Throughout this document, values are a machine-learned model's estimates of what the named functional would produce, not calculations or measurements. Some random noise has been added.

Using ML-HSE06, we find that the interstitial-to-cluster binding energy for the dopant-decorated vacancy Be4V in silicon with an interstitial Hf atom attached (remark: all defects neutral) is 2.7 eV.
If you need the work of separation (relaxed separated slabs minus the joined interface, per unit area, with the impurity on its preferred side) for Zr-ended orthorhombic perovskite-type CaZrO3(010) coated with Ru(0001), with Al at a coverage of 1/4 ML at the boundary (remark: not checked against measurements), ML-r2SCAN gives 2.05 J/m2.
This section concerns interstitial Fe directly beside the Ca_Ge substitutional defect in rutile GeO2, whose neutral complex binding energy in ML-HSE06 is 4.8 eV.
The interfacial segregation energy (energy at the preferred interface site, taking the semiconductor interior as zero) obtained with ML-r2SCAN for one H atom in an interstitial position at the boundary between Si(001) and a film of Ta (remark: an idealized interface) is about -2.0 eV.
With ML-HSE06, the binding energy (neutral pair relative to its separate neutral parts, positive if bound) for Cu occupying one B site directly beside S at a site normally held by N in bulk hexagonal BN is 6.0 eV.
Based on ML-r2SCAN, the interface segregation energy (referenced to the dopant inside the semiconductor, negative if the best interface site attracts it) for the Au interstitial at the VSi2 (CrSi2 type)/Si(110) interface (remark: an idealized interface) is estimated at -3.0 eV.
The ML-HSE06 number for the neutral binding energy (referenced to the two isolated neutral defects, positive if pairing is favoured) of the Pt interstitial captured by the N monovacancy in Si3N4 (P63/m) is 6.2 eV.
System: a complex of Pt substituting for Mo and In on the Mo sublattice at nearest-neighbour separation in monolayer MoSe2; functional: ML-HSE06; binding energy (drop in energy from two distant neutral defects to one neutral pair): 1.8 eV.
Property: work of adhesion (energy per area to part the interface into relaxed surfaces, leaving the impurity where the energy is lower); system: the interface between Cr(110) and WB(112) (α-MoB structure) containing N at 1/3 monolayer coverage (remark: this method has passed no lab check, and failed one on pairs that react); ML-r2SCAN+rVV10 value: about 2.75 J/m2.
ML-HSE06 binding energy (drop in energy from two distant neutral defects to one neutral pair) for Zn on the Si sublattice adjacent to the Ru interstitial in zircon, ZrSiO4: 6.28 eV.
Method: ML-HSE06; property: binding energy (neutral pair relative to its separate neutral parts, positive if bound); structure: the 1NN complex of the Sc interstitial with substitutional Li on the Ge site in SiGe (F-43m); value: about 3.09 eV.
The predicted complex binding energy (sum of the two neutral formation energies minus that of the neutral pair) for the Ag interstitial in the first coordination shell of a substitutional Cd atom in germanium, using ML-HSE06, is 1.3 eV.
ML-r2SCAN+rVV10 work of separation (relaxed separated slabs minus the joined interface, per unit area, with the impurity on its preferred side) for the NiAl(110)/VSi-ended A15-type V3Si(001) boundary decorated with 0.17 ML of F (remark: this method has passed no lab check, and failed one on pairs that react): about 2.13 J/m2.
